Estimated by a model fitted to DFT

crystal; functional; remark; interfacial work of separation [J/m²]
P63/mmc Ti2GaC(10-10) on R-3c LaCuO3(10-14); ML-r2SCAN+rVV10; -; 3
Fe(110) with a MnPt(001) overlayer; ML-r2SCAN+rVV10; -; 4.44
ZnP₂(001) with a hexagonal CdSe(11-20) overlayer; ML-r2SCAN+rVV10; -; 0.98
TaSi₂(10-11) with a PdTe(10-11) overlayer; ML-r2SCAN+rVV10; -; 2.15
Fm-3m Rh(100) on Pnma PtSi(100); ML-r2SCAN+rVV10; -; 4.31
TiAl(101) on NiGe(011) (MnP structure); ML-r2SCAN+rVV10; this method has passed no lab check, and failed one on pairs that react; 2.61
Ce(111) on a Mo-ended SrMoO₃(001) (cubic perovskite structure) substrate; ML-r2SCAN+rVV10; this method has passed no lab check, and failed one on pairs that react; 2.9
SrZnF₄(112) with a Mo₃Ga(110) overlayer; ML-r2SCAN+rVV10; this method failed a lab check: work of separation; 1.57
ZnSb₂O₆(100) with a Na(100) overlayer; ML-r2SCAN+rVV10; this method failed a lab check: work of separation; 2.26
Ir₄Si₅(001) with a Sr(10-10) overlayer; ML-r2SCAN+rVV10; -; 2.22
Ni₂B(211) with a PrMg(100) overlayer; ML-r2SCAN+rVV10; -; 3.33
R-3 SbI3(01-12) on Fm-3m RbI(110); ML-r2SCAN+rVV10; -; 0.23